ML estimates for possibly hypothetical materials:

crystal, space group, system, method, directionally averaged tensile surface stress [N/m]
hexagonal Hf₃CoY₂, #194, (101̄1) surface, ML-r²SCAN, 1.4
monoclinic YCrO₂F₂, #15, (1 1 1̄) surface, ML-r2SCAN+U, 1.1
rhombohedral Y₂S₃O₁₂, #167, (112̄3) surface, ML-r²SCAN, 0.5
hexagonal AgTi₁₅LaGe₄, #189, (101̄0) surface, ML-r²SCAN, 1.4
orthorhombic Al₅Pd₂Ca, #71, (1 0 3) surface, ML-r²SCAN, 0.8
hexagonal AlV₂C, #194, (101̄1) surface, ML-r²SCAN, 1.3
BaAg2ZnV2O8, P-3, (11-20) surface, ML-r²SCAN, 0.8
orthorhombic TmNaSiS₄, #19, (0 1 0) surface, ML-r2SCAN+rVV10, 0.0
monoclinic CuNiSe₂O₈, #14, (1 1 1̄) surface, ML-r²SCAN, 1.0
orthorhombic CaOHF, #62, (1 0 1) surface, ML-r²SCAN, 0.3
Ba2YCu2TaO8, P4/mmm, (102) surface, ML-r²SCAN, 1.3
hexagonal GaInZn₃N₄, #185, (112̄0) surface, ML-r²SCAN, -0.2